Rough figures, taken from calculations and perturbed at random.

For a system consisting of a Σ11(332) GB in W with interstitial O (site 3) and substitutional H (open site), the approximate r2SCAN (Ansatz, on a learned potential's structure, coarse mesh) E_seg per defect is about -1.2 eV.
The approximate DFT (r2SCAN) result for the lowest obtained energy ΔE_min at 4.56 Å defect spacing and charge +1, measured from the closest-pair configuration of the Ta_Zr–Ge_Zr complex in monoclinic ZrO₂ is about 0.32 eV.
Here the work of separation for ZnGa₂O₄(111)/BiNbO₄(010) is given by approximate r2SCAN+rVV10 as 2.45 J/m².
Going by approximate DFT (r2SCAN), the E_m (3D) for phosphorus interstitial migration in anatase TiO₂ (5+ charge state) should be 2.29 eV.
